Machine-learning estimates, not calculations

| Formula | Functional | Remark | Work of separation [J m⁻²] |
|---|---|---|---|
| Im-3m W(110) on R-3m Bi2Te2S(0001) | ML-r2SCAN+rVV10 | this method failed a lab check: work of separation | 1.65 |
| NbRuSb(110) covered by rhombohedral GeTe(11-20) | ML-r2SCAN+rVV10 | - | 2.1 |
| SrAg5(0001) covered by NbAs(001) | ML-r2SCAN+rVV10 | - | 2.69 |
| CaHBr(001) covered by BeO(10-10) | ML-r2SCAN+rVV10 | - | 0.26 |
| NaI(110) covered by hexagonal MoTe2(0001) | ML-r2SCAN+rVV10 | - | 0.22 |
| AgMg(110)/N-ended ε-Fe2N-type Ta2N(0001) | ML-r2SCAN+rVV10 | this method has passed no lab check, and failed one on pairs that react | 1.93 |
| Fm-3m TaC(100) on Pm-3m ZrRu(100) | ML-r2SCAN+rVV10 | - | 5.1 |
| FeAl6(001) covered by Al(100) | ML-r2SCAN+rVV10 | - | 1.87 |
| Ti(10-11) covered by HfRu(110) | ML-r2SCAN+rVV10 | - | 4.54 |
| CeO2(111) covered by MgPd(111) | ML-r2SCAN+rVV10 | this method failed a lab check: work of separation | 1.42 |
| Fm-3m Ni(111) on R-3m KErTe2(10-11) | ML-r2SCAN+rVV10 | this method failed a lab check: work of separation | 1.09 |
| Pm-3m Sc3InN(100) on Pna21 CdP2(010) | ML-r2SCAN+rVV10 | this method failed a lab check: work of separation | 1.79 |
| NaMgAs(001) covered by HfSi2(001) | ML-r2SCAN+rVV10 | this method failed a lab check: work of separation | 0.51 |
| cubic SrZrO3(100) covered by BaS3(100) | ML-r2SCAN+rVV10 | - | 0.76 |
| LaCuO3(01-12) covered by Ru2Si(001) | ML-r2SCAN+rVV10 | - | 4.05 |
| P-3m1 Sc2C(0001) on I4/mcm Ta2Ni(211) | ML-r2SCAN+rVV10 | - | 3.31 |
| Ca3WO6(10-1) covered by Ir(110) | ML-r2SCAN+rVV10 | this method failed a lab check: work of separation | 1.87 |
| CdTe(111)B covered by Ti2O3(0001) | ML-r2SCAN+rVV10 | this method failed a lab check: work of separation | 0.48 |
| Ta2N(10-10) covered by Ti3Ge(110) | ML-r2SCAN+rVV10 | - | 4.73 |
| rhombohedral Ga2O3(0001) covered by BaTiF6(11-20) | ML-r2SCAN+rVV10 | - | 0.47 |
| Pbam Ru5Si3(010) on Cmcm NiB(111) | ML-r2SCAN+rVV10 | - | 3.54 |
| AlAs(100) covered by ZrRh3(100) | ML-r2SCAN+rVV10 | this method failed a lab check: work of separation | 3.79 |
| MgS(100) covered by FePt(101) | ML-r2SCAN+rVV10 | this method failed a lab check: work of separation | 0.94 |
| SnF4(001) covered by Y3Ge5(001) | ML-r2SCAN+rVV10 | this method failed a lab check: work of separation | 1.07 |
| LaRh2(111) covered by ZrNi3(0001) | ML-r2SCAN+rVV10 | - | 3.43 |
| I4/mmm Pt2Si(100) on P6/mmm VB2(10-12) | ML-r2SCAN+rVV10 | - | 3.39 |
| HgCdTe2(100) [zincblende (110)] covered by InGaSb2(112) [zincblende (110)] | ML-r2SCAN+rVV10 | - | 0.89 |
| WSi2(110) covered by MgB2(10-11) | ML-r2SCAN+rVV10 | - | 2.97 |
| PbSb2O6(10-11) covered by Ti4O5(101) | ML-r2SCAN+rVV10 | this method failed a lab check: work of separation | 4.03 |
| NiAl(110)/TiO2(110) (brookite type) | ML-r2SCAN+rVV10 | this method failed a lab check: a work of adhesion's change between two substrates | 0.84 |
| In(101)/C(110) (diamond type) | ML-r2SCAN+rVV10 | this method failed its lab check | 2.24 |
| Al5C3N(0001) covered by CuAu(101) | ML-r2SCAN+rVV10 | this method failed a lab check: work of separation | 1.46 |